Estimates, from a fitted model

For each compound: ML-estimated in-plane lattice constant [Å]; ML-estimated thermal conductivity [W m⁻¹ K⁻¹]
cubic ScAsF₆ (Fm3̄m, No. 225) = 8.96 1.92
cubic AlCaNb₄O₈ (Fd3̄m, No. 227) = 8.15 3.85
hexagonal La₅.₄Pr₀.₆FeSn₂ (P6̄2m, No. 189) = 10.23 0.78
chalcopyrite-type BeSiP₂ = 5.161 61
MnPtSb6 (Im-3) = 8.76 2.62
Sc15C19 (P-421c) = 6.86 18.4
Mn0.98Pt0.02Al2O4 (Fd-3m) = 8.29 8.3
cubic TmInNi₂ (Fm3̄m, No. 225) = 6.63 31.9
tetragonal TbMnGe (P4/nmm, No. 129) = 4.261 3.21
tetragonal K₂MgAs₂O₇ (P4̄2₁m, No. 113) = 7.13 1.94
cubic La₅Ru₃P₂ (I2₁3, No. 199) = 8.68 2.19
hexagonal CsZnP (P6₃/mmc, No. 194) = 4.162 2.69
cubic Se₂CuBi (F4̄3m, No. 216) = 5.012 0.80
hexagonal AgHg₂IO₂ (P6₂22, No. 180) = 7.18 0.70
FeSe(BO3)2 (R-3) = 6.57 4.75
Sr1.52La0.48CrWO6 (Fm-3m) = 7.12 2.72
cubic Pd₂Cr₃B (P4₁32, No. 213) = 6.96 4.40
LuCuBi (F-43m) = 5.704 2.91
rhombohedral Na₃SBrO₃ (R3c, No. 161) = 8.24 1.24
tetragonal Ir₅Cr₂F₂₁ (P4₁2₁2, No. 92) = 5.660 2.61
EuSiRh (P-62m) = 6.90 6.0
Lu2TeO2 (I4/mmm) = 3.778 4.02
tetragonal Sr₂Ti(GeO₄)₂ (P4bm, No. 100) = 8.30 1.78
tetragonal Sr₂MnYPO₃ (P4/nmm, No. 129) = 4.056 2.25